amorphous La0.9Ca0.1O1.45 in contact with 4H-SiC was studied in ML-r²SCAN with hybrid band edges (remark: a learned potential made the glass; this method failed a lab check), where its barrier height for electrons going from 4H-SiC to La0.9Ca0.1O1.45 equals -0.05 eV.